Surrogate-model predictions

Compound; Functional; Remark; Work of separation [J/m²]
ThNi2(10-10)/Ba3SnO(110) stack; surrogate r2SCAN+rVV10; -; 1.55
Ti2N(110)/SrHCl(001) stack; surrogate r2SCAN+rVV10; this method failed a lab check: work of separation; 0.67
V2AlC(0001)/Si2CN4(100) stack; surrogate r2SCAN+rVV10; this method failed a lab check: work of separation; 2.97
YNi2(100)/Re(10-11) stack; surrogate r2SCAN+rVV10; -; 4.4
LaP(100)/SnF3(110) stack; surrogate r2SCAN+rVV10; -; 0.76
P63/mmc Sr(10-11) on Im-3m Mo(110); surrogate r2SCAN+rVV10; -; 1.98
Al(111) on top of rock salt-structured BaO(110); surrogate r2SCAN+rVV10; this method failed a lab check: a work of adhesion's change between two substrates; 1.44
Pt3Sn(111) on top of wurtzite-structured ZnO(10−10); surrogate r2SCAN+rVV10; this method failed a lab check: a work of adhesion's change between two substrates; 1.43
TaRu(101)/WSi2(001) stack; surrogate r2SCAN+rVV10; -; 4.42
Pt3Si(110)/ScCl3(0001) stack; surrogate r2SCAN+rVV10; this method failed a lab check: work of separation; 0.34
MgSiN2(100)/CaCN2(11-20) stack; surrogate r2SCAN+rVV10; -; 1.27
BaAg5(0001)/YPd3(100) stack; surrogate r2SCAN+rVV10; -; 2.74